Surrogate-model predictions

| crystal | method | remark | result |
|---|---|---|---|
| monoclinic Co₂Al₉ (001)/cubic GaN (100) interface | ML-estimated r2SCAN+rVV10 | this method failed a lab check: work of separation | work of separation per unit area 4.17 J/m² |
| Pnma GdAlO3(100) on R-3m KPrO2(10-14) | ML-estimated r2SCAN+rVV10 | - | work of separation per unit area 0.99 J/m² |
| cubic TaN (100)/tetragonal TeO₂ (101) interface | ML-estimated r2SCAN+rVV10 | this method failed a lab check: work of separation | work of separation per unit area 2.24 J/m² |
| monoclinic Pt₆Si₅ (001)/hexagonal AuSn (101̄1) interface | ML-estimated r2SCAN+rVV10 | - | work of separation per unit area 2.14 J/m² |
| P-3m1 Ta2C(01-11) on Cmcm BaPd(010) | ML-estimated r2SCAN+rVV10 | - | work of separation per unit area 1.36 J/m² |
| P63/mmc Ti(0001) on P63mc CdSe(0001)A | ML-estimated r2SCAN+rVV10 | this method failed a lab check: work of separation | work of separation per unit area 2.33 J/m² |
| rhombohedral Y₂C (0001)/cubic TmAu (111) interface | ML-estimated r2SCAN+rVV10 | - | work of separation per unit area 2.24 J/m² |
| Tl (0001) in contact with WSi₂ (001) (molybdenum disilicide type) | ML-estimated r2SCAN+rVV10 | this method has passed no lab check, and failed one on pairs that react | interface separation energy 1.52 J/m² |